Estimated by a model fitted to DFT

estimated r2SCAN+rVV10 predicts that inverse perovskite Ti3AlN (110) on tetragonal AgLaOS (102) (remark: this method failed a lab check: work of separation) has a W_sep of 2.98 J m-2. estimated r2SCAN+rVV10 gives Fd-3m TiW(100) [bcc (100)] on Pm-3m YPt3(100) a W_sep of 5.7 J m-2.